Approximate values: calculated results with some random noise added.

For C incorporated on the N sublattice complexed with the N vacancy in wurtzite GaN (P63mc), the transition level ε(2+/0) measured down from the CBM expected from approximate HSE06 hybrid DFT is 2.36 eV.
We consider Al incorporated on the La sublattice complexed with the O vacancy in hexagonal La2O3 (P-3m1), for which the approximate HSE06 hybrid DFT transition level ε(-/2-) measured down from the CBM is 0.5 eV.
For the transition level ε(2+/0) measured down from the CBM for P on Si's site next to interstitial H in zinc-blende SiGe (F-43m, an ordered alloy) (remark: P_Si–H_i(+2) can rearrange into a lower defect), the approximate HSE06 hybrid DFT value is about 1.0 eV.
The table lists the approximate HSE06 hybrid DFT donor ionization energy (+/0) for N incorporated on the O sublattice complexed with Sb incorporated on the Sn sublattice in tetragonal rutile SnO2 as about 1.1 eV.
